Surrogate-model predictions

Compound & Symmetry & Case & Theory & Result \\
\hline
monoclinic hafnium(IV) oxide & - & Hf–Na complex (Hf$_\text{i}$–Na$_\text{Hf}$) & surrogate hybrid DFT (HSE06) & pair binding energy ((Na$_\text{Hf}$-Hf$_\text{i}$)$^{×}$ formed from Na$_\text{Hf}$′′′ + Hf$_\text{i}^{•••}$, positive if bound) 3.27 eV \\
magnesium monoxide (MgO) & Fm$\bar{3}$m & H–Ge complex (H$_\text{i}$–Ge$_\text{Mg}$) & ML-estimated hybrid DFT (HSE06) & pair binding energy (E$_{F}$ at the CBM, positive if bound) 0.27 eV \\
wurtzite aluminium nitride & P6$_{3}$mc & Sr–La complex (SrAl–LaAl) & ML-estimated hybrid DFT (HSE06) & pair binding energy ((La$_\text{Al}$-Sr$_\text{Al}$)$^{••}$ formed from La$_\text{Al}^{•}$ + Sr$_\text{Al}^{•}$, positive if bound) 0.1 eV \\
wurtzite GaN & P63mc & Na on Ga's site next to Zn on Ga's site & ML-hybrid DFT (HSE06) & pair binding energy (E$_{F}$ at the CBM, positive if bound) -0.97 eV \\
zinc telluride (ZnTe) & F$\bar{4}$3m & vacancy–Na complex (VZn–NaZn) & estimated hybrid DFT (HSE06) & pair binding energy ((Na$_\text{Zn}$-V$_\text{Zn}$)′′′ formed from Na$_\text{Zn}$′ + V$_\text{Zn}$′′, positive if bound) -0.47 eV \\
diamond cubic Si & Fd-3m & interstitial F next to interstitial Si & estimated hybrid DFT (HSE06) & pair binding energy ((F$_\text{i}$-Si$_\text{i}$)′ formed from F$_\text{i}$′ + Si$_\text{i}^{×}$, positive if bound) 1.66 eV \\
monoclinic zirconium(IV) oxide & - & I–Ga complex (IO–GaZr) & ML-predicted hybrid DFT (HSE06) & pair binding energy (neutral defects, positive if bound) 5.66 eV \\
alpha-Al2O3 & R-3c & Fe on Al's site next to Zn on Al's site & surrogate hybrid DFT (HSE06) & pair binding energy ((Fe$_\text{Al}$-Zn$_\text{Al}$)′′′ formed from Fe$_\text{Al}$′′ + Zn$_\text{Al}$′, positive if bound) -0.78 eV \\
4H-carborundum & P6$_{3}$mc & Ti–Au complex (TiSi–AuC) & estimated hybrid DFT (HSE06) & pair binding energy (neutral defects, positive if bound) 1.1 eV \\
InGaZnO4 & P2/m & Ba on Zn's site next to S on O's site, an ordered alloy & ML-predicted hybrid DFT (HSE06) & pair binding energy ((Ba$_\text{Zn}$-S$_\text{O}$)$^{×}$ formed from Ba$_\text{Zn}^{×}$ + S$_\text{O}^{×}$, positive if bound) 0.14 eV \\
zinc-blende ZnSe & F-43m & interstitial F next to interstitial Fe & ML-predicted hybrid DFT (HSE06) & pair binding energy ((F$_\text{i}$-Fe$_\text{i}$)′ formed from F$_\text{i}$′ + Fe$_\text{i}^{×}$, positive if bound) 0.26 eV \\
quartz (silicon(IV) oxide) & P3$_{2}$21 & Cu–vacancy complex (Cu$_\text{i}$–V$_\text{O}$) & estimated hybrid DFT (HSE06) & pair binding energy ((V$_\text{O}$-Cu$_\text{i}$)$^{••••}$ formed from V$_\text{O}^{••}$ + Cu$_\text{i}^{••}$, positive if bound) -2.41 eV \\